MoTe2 (P63/mmc), Ta on Mo's site by ML-r²SCAN+rVV10 with HSE06 band edges (remark: further charges may be stable) → trap level E_t − E_v (0/1-) 0.2 eV
BaSr8As6 (R-3, No. 148), lithium substitutional on strontium by ML-HSE06 (remark: further charges may be stable) → trap level E_t − E_v (0/1-) 0.2 eV
Ca2LiO2Br (R-3m, No. 166), lithium monovacancy by ML-r²SCAN with HSE06 band edges (remark: further charges may be stable) → trap level E_t − E_v (0/1-) 1.2 eV
Sc2Se3 (Fddd, No. 70), iron substitutional on scandium by ML-r²SCAN+rVV10 with HSE06 band edges (remark: further charges may be stable) → trap level E_t − E_v (0/1-) 0.8 eV
Ca5SeS4 (C2/m, No. 12), nickel substitutional on calcium by ML-r²SCAN with HSE06 band edges (remark: further charges may be stable) → trap level E_t − E_v (0/1-) 2.1 eV
Mg2Sc2AgAuO5 (C2/c, No. 15), silver-on-magnesium antisite by ML-r²SCAN with HSE06 band edges (remark: further charges may be stable) → trap level E_t − E_v (0/1-) 0.5 eV
Ba2TiS4 (P21/m, No. 11), aluminum substitutional on titanium by ML-r²SCAN+rVV10 with HSE06 band edges (remark: further charges may be stable) → trap level E_t − E_v (0/1-) 1.0 eV
ZnSnN2 (I-42d), Tl on Zn's site by ML-r²SCAN with HSE06 band edges (remark: further charges may be stable) → trap level E_t − E_v (0/1-) 1.6 eV